Key facts about FePr
• ML-estimated atomic volume Ω: 22 Å³
This thesis concerns HgKGeS₃, which has an ML-estimated mean atomic volume of 25.4 Å³.
As for B₁₀Co₂₉Sc₃Si₄, its ML-estimated volume per atom is 10.27 Å³.
Figure 3. Structure of Re₂K₄OBr₁₀ [#139], whose ML-estimated volume per atom is 30.4 Å³ per atom.
Bi3LuO9Sr3 has an ML-estimated average atomic volume of approximately 16.82 Å³/atom.
CaAgN: ML-estimated mean atomic volume = 17.01 Å³ per atom
Recall that the ML-estimated mean atomic volume of AlHgH₈C₄Cl₄ is 15.19 Å³.
It is known that ZnMgSe₂ has an ML-estimated volume per atom of 24 Å³ per atom.